According to ML-r²SCAN+U shifted to the HSE06 gap, Ti2MnBaO6 in R3 has a refractive-index anisotropy at 589 nm of 0.096.

At the ML-DD-r²SCANH with spin-orbit coupling level, GaCaAgTe3 in Cm shows an excess of the smallest direct bandgap over the fundamental bandgap at the DD-r2SCANH level of 0.028 eV.